ML-r2SCAN+rVV10 predicts that a dilute Zr solute in Sn (space group R-3m) has a heat of solution ΔH_sol from the pure element of 1.07 eV.

ML-r²SCAN predicts that the (120) surface plane of Ac1 Mg2 N4 Sb1 (space group Pmn2_1, No. 31) (from the bulk band edges) has a VBM depth below vacuum of 3.90 eV.